Values estimated by a neural network for materials that may not exist

With ML-r2SCAN+rVV10, we obtain for Tl$_3$CdBr$_5$ [Pccn, no. 56] an electron band mass of 0.62 m0.
With ML-r2SCAN, we obtain for KGaSi3O8 [P-1] an electron band mass of 0.51 m0.
With ML-r2SCAN, we obtain for NaBe$_2$In$_3$F$_8$ [C2/m, no. 12] an electron band mass of 0.63 m0.
With ML-r2SCAN, we obtain for La$_2$AgBiS$_5$ [Pnma, no. 62] an electron band mass of 1.08 m0.
Calculations on C$_9$H$_3$DyO$_6$ [P4$_3$22, no. 95] with ML-r2SCAN+rVV10 yield an electron band mass of 6.3 m0.
Calculations on Fr$_2$YAgCl$_6$ [Fm$\bar{3}$m, no. 225] with ML-r2SCAN+rVV10 yield an electron band mass of 0.59 m0.
Calculations on Ca$_2$SnHg$_2$Se$_6$ [Cc, no. 9] with ML-r2SCAN+rVV10 yield an electron band mass of 0.236 m0.
Calculations on ordered Ba$_{0.5}$Ca$_{0.5}$ZrO$_3$ [P4$_3$32, no. 212] with ML-r2SCAN yield an electron band mass of 0.74 m0.
Calculations on LiGaSi$_2$N$_4$ [R$\bar{3}$, no. 148] with ML-r2SCAN yield an electron band mass of 0.42 m0.
With ML-r2SCAN+rVV10, we obtain for Na$_3$LaEu$_2$Bi$_3$ [Amm2, no. 38] an electron band mass of 0.37 m0.
Calculations on Hf$_2$MoO$_6$ [P2$_1$/c, no. 14] with ML-HSE06 yield an electron band mass of 2.29 m0.
With ML-r2SCAN, we obtain for CaMg$_2$Hf$_2$O$_7$ [Imm2, no. 44] an electron band mass of 0.73 m0.
Calculations on Sr8Sb5Br [I-4] with ML-r2SCAN+rVV10 yield an electron band mass of 0.60 m0.
With ML-r2SCAN+U, we obtain for Cu3Ni2HgF12 [P-3] an electron band mass of 6.3 m0.
Calculations on Y$_2$B$_4$Te$_4$S$_5$ [Fddd, no. 70] with ML-r2SCAN+rVV10 yield an electron band mass of 0.72 m0.
With ML-r2SCAN+rVV10, we obtain for Al2GeTe [Pmc21] an electron band mass of 0.37 m0.